Rough figures, taken from calculations and perturbed at random.

The maximum saddle-point energy of jumps in which the solute moves that approximate r²SCAN assigns to Ca migration by the vacancy mechanism in InP (F-43m, zinc-blende, on In's site, paired with a vacancy of In, charge -4) (remark: The guest and the vacancy have formal charges of one sign, so they may repel, and be kept together only by the definition) is 0.0 eV.
Within approximate HSE06, the complex binding energy for neutral pair from neutral constituents (isolated defects minus complex) for a Zr-for-Al substitution complexed with a Ga-for-Al substitution in wurtzite aluminum nitride (P6₃mc) comes to about -0.33 eV.
Using approximate r²SCAN, we find that the impurity energy at the interface relative to the Si interior for aluminum occupying germanium or silicon sites at the interface of silicon grown on (001)-oriented Si₀.₇₅Ge₀.₂₅ (sheet concentration of 1.66×10¹⁴ atoms/cm²) (remark: the alloy is an ordered stand-in) is -0.12 eV.
Within the approximate HSE06 approximation, the transition level ε(4+/2+) measured down from the CBM for a N-for-O substitution complexed with a La-for-Hf substitution in orthorhombic hafnium oxide (Pca2₁) (remark: La_Hf–N_O(+4) has rearranged away from the named sites; La_Hf–N_O(+4) may not be converged) takes the value 5.24 eV.
For the transition level ε(0/2-) measured from the VBM for C on Al's site next to Zr on Al's site in alpha-Al2O3 (R-3c) (remark: C_Al–Zr_Al(0) has rearranged away from the named sites; C_Al–Zr_Al(-2) has rearranged away from the named sites; the host may rearrange around C_Al–Zr_Al(-2)), the approximate r²SCAN value is about 5.2 eV.
When a vacancy of O next to interstitial H in θ-Al2O3 (C2/m) is treated with approximate HSE06, the complex binding energy for neutral pair from neutral constituents (isolated defects minus complex) is 2.13 eV.
